Machine-learning estimates

Compound, Symmetry, Functional, Interband ε2 (1 eV)
Zn3Pt4Sr2, Cmce, ML-r²SCAN, 38.3
Au3Ag4Ga3Cr, P4/mmm, ML-r²SCAN, 40.9
GaCuLaSr, F-43m, ML-r²SCAN, 21.1
Ga3Hf3Ba2Si6, Immm, ML-r²SCAN, 27.0
Y6CuNi2Ir8, P3, ML-r²SCAN, 49.1
Ta6GeGa2, P-62m, ML-r²SCAN, 34.0
PtEr2Ni2, Immm, ML-r²SCAN, 31.6
Ni7MgB3, I41/amd, ML-r²SCAN, 47.7
Rh3Hf5, P4/mmm, ML-r²SCAN, 34.0
Ni2In3AlZr5, Cmmm, ML-r²SCAN, 34.4
In6Rh5Ag, Immm, ML-r²SCAN, 23.6
AuNbTa, P21/m, ML-r²SCAN, 46.3
Bi2La4AgGa3, P-4m2, ML-r²SCAN, 27.8
Zr6V5O, C2/m, ML-r²SCAN, 34.5
Mg2V2Ir2Ru5Rh5, R3m, ML-r²SCAN, 62
MoIn2ZnTa4, Cm, ML-r²SCAN, 33.6
Ga4SrAs2, Immm, ML-r²SCAN, 16.2
PtPdCa, P-6m2, ML-r²SCAN, 17.3
CuIn4Zn4, I4/mmm, ML-r²SCAN, 58
HgMn2Sb2, C2/m, ML-r2SCAN+rVV10, 30.7
Al5Hf2Ge, P-4m2, ML-r²SCAN, 27.0
NbPd6Zn, P4/mmm, ML-r²SCAN, 30.4
Mn5Ta4Hf, P4/mmm, ML-r²SCAN, 11.1
RuHfZr, Cmcm, ML-r²SCAN, 28.7